Estimates for ideal, clean interfaces

orthorhombic Ta$_{5}$B$_{6}$(010) grown on monoclinic HfZrO$_{4}$(001) [ferroelectric hafnia (100)] by ML-r2SCAN+rVV10 (remark: this method failed a lab check: work of separation) -> work of separation 1.58 J/m²